- a-Ho2O3/Si3Ge gate stack: ML-r²SCAN with hybrid band edges (remark: a learned potential made the glass; this method failed a lab check; 4f levels left out) electron barrier 1.75 eV
- amorphous Ta0.9Ga0.1O2.4 on GaSb: ML-r²SCAN with hybrid band edges (remark: a learned potential made the glass; this method failed a lab check) electron barrier 1.31 eV
- a-Sr0.6Hf0.4O1.4/Ge gate stack: ML-r²SCAN with hybrid band edges (remark: a learned potential made the glass; this method failed a lab check) electron barrier 2.48 eV
- a-Zr0.9Y0.1O1.95/ML WS2 gate stack: ML-r²SCAN with hybrid band edges (remark: a learned potential made the glass; this method failed a lab check) electron barrier 1.61 eV